formula; space group; case; functional; remark; result
ordered GeSe0.5S0.5; P21/c, #14; temperature: 300; ML-r2SCAN+rVV10; -; average LTC at room temperature excluding isotope scattering, from r2SCAN Boltzmann transport calculations 3.8 W m-1 K-1
Y2Mn3Ni; R-3m, #166; -; ML-r2SCAN meta-GGA; -; estimated band gap 0.00 eV
Pm-3m YMg(111)/P63/mmc C(0001); -; -; ML-r2SCAN+rVV10; this method failed a lab check; work of separation 1.16 J/m^2
Mg(0001) on RuO2(100) (rutile structure); -; -; ML-r2SCAN+rVV10; this method failed a lab check; work of separation 4.14 J/m^2
Al0.8125Ga0.1875N/InN interface, strained to Al0.5Ga0.5N (0001); -; -; ML-HSE06 + SOC; this method failed a lab check; CBO (InN relative to Al0.8125Ga0.1875N) -1.58 eV
TlCrGeSeS3; R-3; -; ML-r2SCAN meta-GGA; -; estimated band gap 1.30 eV
Al2Si2O7; C2/c; F on O's site, in the growth that favours it most; ML-r2SCAN with HSE06 band edges; further charges may be stable; formation energy with the Fermi level at midgap 0.61 eV
V (vanadium); Im-3m, #229; isolated Au solute atom; ML-r2SCAN meta-GGA; -; E_sol relative to the pure solute element -0.63 eV
Si17.4Ta13.7O68.9 glass; -; -; ML-r2SCAN meta-GGA; a learned potential made the glass; dielectric constant κ (static) 8.1
PbZrO3/Sr0.5Ca0.5ZrO3 interface, strained to LaIn0.5Lu0.5O3 (001); -; -; an ML model of a dielectric-dependent hybrid + SOC; this method failed a lab check; VBO (PbZrO3 relative to Sr0.5Ca0.5ZrO3) 1.19 eV
PrOCl (praseodymium oxychloride); P4/nmm, #129; point defect Pr_i; ML-r2SCAN+rVV10 with HSE06 band edges; "further charges may be stable; 4f levels left out"; ε(0/1−) − Ev 5.22 eV
Li2HgSiTe2Se2; C2, #5; point defect v_Te, under the most favorable growth conditions for the defect; ML-r2SCAN+rVV10 with HSE06 band edges; further charges may be stable; formation energy with the Fermi level at midgap 1.55 eV
InCoO3; Pnma; (001) surface, from the bulk band edges; ML-r2SCAN meta-GGA; -; valence band maximum below the vacuum level 5.95 eV
FeAs2; Pnnm; C on As's site, in the growth that favours it most; ML-r2SCAN with HSE06 band edges; further charges may be stable; formation energy with the Fermi level at midgap 3.44 eV
U3InAg4S11; R3m; -; ML-HSE06 hybrid DFT; -; estimated band gap 1.28 eV
1L Sb2Te3 in contact with Ga(010); -; -; ML-r2SCAN+rVV10 with HSE06 band edges; this method failed a lab check; φBn -0.22 eV